Crystal & Functional & Remark & Young's modulus [GPa] \\
\hline
amorphous Ti53Hf21Sn18In8 oxide & ML-r2SCAN+rVV10 & a learned potential made the glass & 128 \\
a-As–Te–Se (6 at.% As, 12 at.% Te and 82 at.% Se) & ML-r2SCAN+rVV10 & a learned potential made the glass & 13.0 \\
amorphous hafnium titanium strontium oxide (Hf₀.₇₄Ti₀.₁₈Sr₀.₀₈O₁.₉₂) & ML-r2SCAN+rVV10 & a learned potential made the glass & 134 \\
amorphous Si93Co7 oxide & ML-r2SCAN+rVV10 & a learned potential made the glass & 68 \\
a-Ge–Sb–S (17 at.% Ge, 34 at.% Sb and 49 at.% S) & ML-r2SCAN+rVV10 & a learned potential made the glass & 23.7 \\
a-Co–B–P (48 at.% Co, 33 at.% B and 19 at.% P) & ML-r²SCAN & a learned potential made the glass; the modulus is about 15% above a fully relaxed glass's & 193 \\
amorphous La63Ta29Al8 oxide & ML-r2SCAN+rVV10 & a learned potential made the glass & 87 \\
a-SnZnInGaO$_x$ (Sn:Zn:In:Ga = 65:17:13:5) & ML-r2SCAN+rVV10 & a learned potential made the glass & 122 \\
amorphous Si51Mo23Ti14B12 oxide & ML-r2SCAN+rVV10 & a learned potential made the glass & 51.2 \\
Pt–Si–B metallic glass (65 at.% Pt, 18 at.% Si and 17 at.% B) & ML-r²SCAN & a learned potential made the glass; the modulus is about 15% above a fully relaxed glass's & 110 \\
amorphous Hf49La22Al22Ta7 oxide & ML-r2SCAN+rVV10 & a learned potential made the glass & 122 \\
a-TaPbBiO$_x$ (Ta:Pb:Bi = 59:25:16) & ML-r2SCAN+rVV10 & a learned potential made the glass & 59 \\
amorphous hafnium silicon barium oxide (Hf₀.₅₉Si₀.₂₂Ba₀.₁₉O₁.₈₁) & ML-r2SCAN+rVV10 & a learned potential made the glass & 92 \\
a-Sn-In-Ga-O (cation ratio Sn:In:Ga = 62:24:14) & ML-r2SCAN+rVV10 & a learned potential made the glass & 124 \\
a-Ge–Si–B (78 at.% Ge, 4 at.% Si and 18 at.% B) & ML-r²SCAN & a learned potential made the glass; the modulus is about 15% above a fully relaxed glass's & 92 \\
amorphous Si62Ga33Ni5 oxide & ML-r2SCAN+rVV10 & a learned potential made the glass & 65 \\
amorphous Zn47S31Sn22 oxide & ML-r2SCAN+rVV10 & a learned potential made the glass & 75 \\
Co–Al–Sc–Si metallic glass (54 at.% Co, 10 at.% Al, 5 at.% Sc and 31 at.% Si) & ML-r²SCAN & a learned potential made the glass; the modulus is about 15% above a fully relaxed glass's & 180 \\
a-InSnGeO$_x$ (In:Sn:Ge = 78:19:3) & ML-r2SCAN+rVV10 & a learned potential made the glass & 111 \\
W–Cr–Zr metallic glass (46 at.% W, 40 at.% Cr and 14 at.% Zr) & ML-r²SCAN & a learned potential made the glass; the modulus is about 15% above a fully relaxed glass's & 140 \\
a-WSiBaO$_x$ (W:Si:Ba = 81:15:4) & ML-r2SCAN+rVV10 & a learned potential made the glass & 38.0 \\
a-BZrHfO$_x$ (B:Zr:Hf = 40:31:29) & ML-r2SCAN+rVV10 & a learned potential made the glass & 107 \\
W–Sb metallic glass (77 at.% W and 23 at.% Sb) & ML-r2SCAN+rVV10 & a learned potential made the glass & 138 \\
amorphous silicon tin oxide (Sn/(Si+Sn) = 0.42) & ML-r2SCAN+rVV10 & a learned potential made the glass & 74 \\